Machine-learning estimates, not calculations

ML-r2SCAN+rVV10 gives rhombohedral TlBiS2(0001) with an orthorhombic RbO(001) overlayer an ideal work of separation of 0.42 J m-2.
ML-r2SCAN+rVV10 predicts that I4/mcm Mo5Si3(110) on Pnma GaO2H(100) (remark: this method failed a lab check: work of separation) has an ideal work of separation of 1.28 J m-2.
ML-r2SCAN+rVV10 predicts that orthorhombic GeS(100) with a cubic GaSb(100) overlayer has an ideal work of separation of 0.39 J m-2.
ML-r2SCAN+rVV10 predicts that Pnma AlO2H(100) on Fm-3m PbF2(111) has an ideal work of separation of 0.65 J m-2.
ML-r2SCAN+rVV10 gives trigonal Ti2O(0001) with a monoclinic NbAs2(001) overlayer an ideal work of separation of 4.02 J m-2.
ML-r2SCAN+rVV10 gives orthorhombic ZnAs(010) with a sulvanite-type Cu3VSe4(110) overlayer an ideal work of separation of 0.86 J m-2.
ML-r2SCAN+rVV10 predicts that Pcca BiGaO3(001) on Fm-3m MnS(100) has an ideal work of separation of 0.97 J m-2.
ML-r2SCAN+rVV10 predicts that trigonal ZrS2(0001) with a monoclinic MgV2O6(001) overlayer has an ideal work of separation of 0.27 J m-2.
ML-r2SCAN+rVV10 gives monoclinic MoO2(100) with a tetragonal TiAl3(112) overlayer an ideal work of separation of 2.41 J m-2.
ML-r2SCAN+rVV10 gives Fm-3m Au(111) on P-3m1 Sm2O2S(0001) (remark: this method failed a lab check: work of separation) an ideal work of separation of 0.82 J m-2.
ML-r2SCAN+rVV10 gives Cmcm HfSi2(001) on Fddd TiSi2(111) an ideal work of separation of 2.23 J m-2.
ML-r2SCAN+rVV10 predicts that face-centered cubic Au(110) with a trigonal Ag2F(10-10) overlayer has an ideal work of separation of 1.63 J m-2.
ML-r2SCAN+rVV10 predicts that Fm-3m K2Se(110) on Fm-3m Rb2Te(111) has an ideal work of separation of 0.29 J m-2.
ML-r2SCAN+rVV10 predicts that B2 SmRh(111) with a cubic NdB6(111) overlayer has an ideal work of separation of 2.72 J m-2.
ML-r2SCAN+rVV10 predicts that tetragonal MoSi2(001) with a hexagonal Pm(0001) overlayer has an ideal work of separation of 3.47 J m-2.
ML-r2SCAN+rVV10 gives P63/mmc Ru(0001) on Cmc21 Y3GaO6(110) (remark: this method failed a lab check: work of separation) an ideal work of separation of 1.23 J m-2.